Machine-learned estimates follow: all values approximate what the named method would give, and none is a calculation or measurement. Some random noise has been added.

Within the ML-predicted HSE06 approximation, the binding energy (neutral pair relative to its separate neutral parts, positive if bound) for the first-neighbour pair formed by the Fe_Mo substitutional defect and the Mo vacancy in bulk 2H-MoS2 takes the value about 0.84 eV.
For a complex of H occupying one C site and the Zr-on-Si substitution at nearest-neighbour separation in 3C-SiC, ML-predicted HSE06 gives the pairing energy (isolated neutral defects minus neutral pair, positive if bound) as 1.6 eV.
ML-predicted HSE06 binding energy (energy released when two neutral defects form a neutral pair) for an interstitial Ni atom paired with Pd occupying one Ge site at nearest-neighbour distance in SiGe: about 1.67 eV.
Our ML-predicted HSE06 estimate of the neutral-state binding energy for wurtzite BeO containing C substituting for Be and Mo substituting for Be as nearest neighbours is about 0.66 eV.
The segregation energy that ML-predicted r2SCAN assigns to Ti at an interstitial site at the interface of YPt3 on Ge(110) (remark: an idealized interface) is about -1.43 eV.
Next is C on the Si sublattice at the interface of Si(110) with an overlayer of YZn (remark: an idealized interface), where ML-predicted r2SCAN puts the segregation energy (dopant energy at the best interface site minus that inside the semiconductor) at about -1.1 eV.
For a system consisting of Ni at an interstitial site attached to a vacancy whose nearest neighbours include three As in Ge (Fd-3m) (remark: all defects neutral), the ML-predicted HSE06 binding energy of the added interstitial is 2.7 eV.
With ML-predicted HSE06, the defect-pair binding energy for the nearest-neighbour pair of a vacant O site and Y on the Sc sublattice in Sc2O3 (remark: all defects neutral) is -0.1 eV.
Question: For Pt(001) on X1 oxyorthosilicate-type La2SiO5(100) with Mg at a dose of 7.6e14 cm^-2 trapped beneath the film (remark: this method failed a lab check: a work of adhesion's change between two substrates), what is the relaxed interfacial work of separation in ML-predicted r2SCAN+rVV10? Answer: 1.9 J/m².
For a layer of K(110) on a substrate of TiSi(001) (FeB structure) with 9.9e14 atoms/cm² of Si sandwiched between them (remark: this method has passed no lab check, and failed one on pairs that react), the work of adhesion (energy per area to part the interface into relaxed surfaces, leaving the impurity where the energy is lower) expected from ML-predicted r2SCAN+rVV10 is 1.2 J/m2.
The predicted relaxed separation work (lower of the values for leaving the impurity on the film or on the substrate) for the Bi(0001)-on-molybdenum disilicide-type MoSi2(110) interface carrying 2.4e14 atoms/cm² of B (remark: not checked against measurements), using ML-predicted r2SCAN, is 0.9 J/m2.
ML-predicted r2SCAN+rVV10 puts the relaxed work of separation (impurity left on the energetically preferred surface) for the interface between Ir(111) and Al-ended 312 MAX-type Ti3AlC2(0001) containing 3.5 atoms of H per square nanometre (remark: this method has passed no lab check, and failed one on pairs that react) at 4.4 J/m².
For the association energy (energy released on pairing, with all species neutral) of Cr at a site normally held by Ge paired with Sn substituting for Si at nearest-neighbour distance in SiGe, ordered as zinc blende (the real alloy is random), ML-predicted HSE06 yields 0.2 eV.
For the Cu(111)-on-Co2Si-type Ni2Si(210) interface carrying 9.7 S atoms per square nanometre (remark: this method has passed no lab check, and failed one on pairs that react), the interfacial work of separation expected from ML-predicted r2SCAN+rVV10 is about 1.86 J/m².
At the ML-predicted r2SCAN level, the segregation energy (final minus initial energy as the dopant leaves the semiconductor interior for the best interface site) for an interface between Pd5B2 (relaxed from COD 1525620) and Si(111) containing interstitial Au (remark: an idealized interface) is -1.8 eV.
For the In-on-Si substitution where Na meets SiGe(110) (remark: an idealized interface), the bulk-to-interface segregation energy at the ML-predicted r2SCAN level of theory is about -0.8 eV.
Entry for the Cr interstitial at the interface of Si(001) with an overlayer of PtSn2 (relaxed from COD 1539835) (remark: an idealized interface): ML-predicted r2SCAN segregation energy (negative when the best interface site is more stable than a site inside the semiconductor) = -2.0 eV.
